Rough figures, taken from calculations and perturbed at random

approximate HSE gives the V_In–Sn_Ga complex in InGaZnO4 (P2/m) (an ordered alloy) (remark: Sn_Ga–v_In(+2) can rearrange into a lower defect; the host may rearrange around Sn_Ga–v_In(+2); a lower state of Sn_Ga–v_In(+2) may be missing; the host may rearrange around Sn_Ga–v_In(+1); Sn_Ga–v_In can rearrange into a lower defect) a charge-state transition level (2+/+) referenced to the VBM of 0.54 eV.
approximate HSE predicts that the V_N–Mg_B complex in h-BN (P63/mmc) has a charge-state transition level (0/−) referenced to the VBM of 4.22 eV.
approximate HSE predicts that Li_Ga in GaN has a charge-state transition level (+/0) referenced to the VBM of 0.18 eV.
approximate HSE gives the Ge_C–Be_C complex in diamond (C) a charge-state transition level (−/2−) referenced to the VBM of 4.42 eV.
approximate HSE predicts that the Zr_Al–N_O complex in alpha-Al2O3 (remark: N_O–Zr_Al(+4) may not be converged; the host may rearrange around N_O–Zr_Al(+4)) has a charge-state transition level (4+/2+) referenced to the VBM of 1.04 eV.
approximate HSE gives the Sn_Si–C_O complex in alpha-quartz SiO2 (P3221) (remark: C_O–Sn_Si(-2) has rearranged away from the named sites) a charge-state transition level (−/2−) referenced to the VBM of 6.25 eV.
approximate HSE gives the H_i–Al_Zr complex in HfZrO4 (Pc) (an ordered alloy) a charge-state transition level (0/2−) referenced to the VBM of 4.71 eV.
approximate HSE predicts that the Y_Hf–Al_Hf complex in ferroelectric orthorhombic HfO2 (remark: the host may rearrange around Al_Hf–Y_Hf(+2); the host may rearrange around Al_Hf–Y_Hf(+1)) has a charge-state transition level (2+/+) referenced to the VBM of 0.39 eV.
approximate HSE gives a vacancy of S next to a vacancy of S in 2H-MoS2 (P63/mmc) a charge-state transition level (0/−) referenced to the VBM of 0.46 eV.
approximate HSE predicts that the Si_As–O_As complex in GaAs (remark: the host may rearrange around O_As–Si_As(-2)) has a charge-state transition level (0/2−) referenced to the VBM of 1.36 eV.
approximate HSE gives C_O in rutile SnO2 (remark: C_O(+6) may not be converged; C_O(+4) may not be converged; the host may rearrange around C_O(+4); the host may rearrange around C_O(+6)) a charge-state transition level (6+/4+) referenced to the VBM of 1.06 eV.
approximate HSE predicts that the V_Si–P_Si complex in zinc-blende SiGe (an ordered alloy) (remark: P_Si–v_Si(-1) can rearrange into a lower defect; P_Si–v_Si can rearrange into a lower defect) has a charge-state transition level (0/−) referenced to the VBM of 0.63 eV.